Calculated results with some random noise added

Q: What does approximate HSE06 give for a titanium atom occupying an aluminum site next to a Zr_Al substitution in α-Al2O3?
A: The pair binding energy for a Fermi level at the valence band's top is -0.57 eV.

Q: What does approximate HSE06 give for the Al_Hf-Sr_Hf pair in HfO2 (Pca21) (remark: the host may rearrange around Al_Hf–Sr_Hf(0))?
A: The neutral complex dissociation energy is 0.96 eV.